{"formula": "Cu4Ge7P", "sg": "P-43m, cubic", "xc": "ML-r2SCAN meta-GGA", "ΔE_f [eV atom⁻¹]": 0.11}
{"formula": "R-3c Al2O3(01-12) on P42/mnm RuO2(101), fit 3", "xc": "ML-r2SCAN+rVV10", "remark": "this method failed a lab check", "interface separation energy [J/m2]": 2.37}